Surrogate-model predictions

formula, method, remark, interfacial work of separation [J m⁻²]
β-K2SO4(100) with a rhombohedral Ba3As2O8(0001) overlayer, surrogate r²SCAN+rVV10, -, 0.73
L12 Ni3Si(100) with a tetragonal TiAl(101) overlayer, surrogate r²SCAN+rVV10, -, 5.22
tetragonal Ta2Ni(101) with a tetragonal WSi2(001) overlayer, surrogate r²SCAN+rVV10, -, 5.15
rhombohedral RbHoO2(10-11) with a fcc Pt(100) overlayer, surrogate r²SCAN+rVV10, this method failed a lab check: work of separation, 0.83
R-3m RbLaO2(0001) on Fm-3m Cs2TeBr6(111), surrogate r²SCAN+rVV10, -, 0.29
Pm-3m ThRh3(100) on Fm-3m Ag(100), surrogate r²SCAN+rVV10, -, 3.6
P63/mmc AgCoO2(0001) on R-3c Cr2O3(0001), surrogate r²SCAN+rVV10, -, 1.84
R32 Ni3S2(10-11) on Fd-3m LaRh2(111), surrogate r²SCAN+rVV10, -, 2.33
trigonal TiTe2(0001) with an orthorhombic BaPd(010) overlayer, surrogate r²SCAN+rVV10, -, 1.07
cubic YN(100) with a rhombohedral BaGeF6(11-20) overlayer, surrogate r²SCAN+rVV10, -, 0.77
orthorhombic ScAlN2(010) [wurtzite (10-10)] with a cubic TbHg(100) overlayer, surrogate r²SCAN+rVV10, this method failed a lab check: work of separation, 2.32
cubic TiW(100) [bcc (100)] with a cubic LaSn3(100) overlayer, surrogate r²SCAN+rVV10, -, 3.24
tetragonal TaO2(100) with a B2 HoMg(110) overlayer, surrogate r²SCAN+rVV10, -, 2.39
orthorhombic Ta5B6(010) with a cubic Fe(100) overlayer, surrogate r²SCAN+rVV10, -, 5.34
orthorhombic Ca2Ge(011) with an orthorhombic Ir2Si(010) overlayer, surrogate r²SCAN+rVV10, this method failed a lab check: work of separation, 2.4
K(110) on ZrN(110) (rock salt structure), surrogate r²SCAN+rVV10, "this method has passed no lab check, and failed one on pairs that react", 0.96